## Li2Sn2O3 (10-17) (R-3m)
ML-r2SCAN+rVV10 results
ionization potential: 4.19 eV

## NbGa3Cu2O11 (011) (P21)
ML-DFT (r2SCAN) results
ionization potential: 7.03 eV

## Na2MgCd2Te4 (C2/c), (001) surface
ML-DFT (r2SCAN) results
ionization potential: 4.48 eV

## Zn3Sc2N4 (10-10) (P-3m1)
ML-DFT (r2SCAN) results
ionization potential: 3.98 eV

## Ca2Sb2Te2S3 (10-12) (P-3m1)
ML-r2SCAN+rVV10 results
ionization potential: 4.67 eV

## Sr3YAsSe3 (100) (I-43m)
ML-r2SCAN+rVV10 results
ionization potential: 4.08 eV

## aluminum niobate (AlNbO4) (Cmmm), (010) facet
ML-DFT (r2SCAN) results
ionization potential: 7.43 eV

## FrAgBr2 (Cmcm), (010) surface
ML-DFT (r2SCAN) results
ionization potential: 4.83 eV

## LiAgFe2S4 (110) (Pc)
ML-DFT (r2SCAN) results
ionization potential: 5.91 eV

## GaAlTa2O8 (I-4), (110) surface
ML-r2SCAN+rVV10 results
ionization potential: 7.90 eV

## CaNiTiO(TaO4)2 (001) (Pnma)
ML-r2SCAN+U results
ionization potential: 6.39 eV

## HfVF6 (0001) (R-3)
ML-DFT (r2SCAN) results
ionization potential: 4.59 eV

## YLa3O6 (010) (Cccm)
ML-r2SCAN+rVV10 results
ionization potential: 5.00 eV

## Ag8SeCl6 (R-3), (10-11) surface
ML-DFT (r2SCAN) results
ionization potential: 5.93 eV

## Sr2SnReO6 (10-2) (P21/c)
ML-DFT (r2SCAN) results
ionization potential: 3.38 eV

## MnHfSbSe4 (100) (P4122)
ML-DFT (r2SCAN) results
ionization potential: 5.18 eV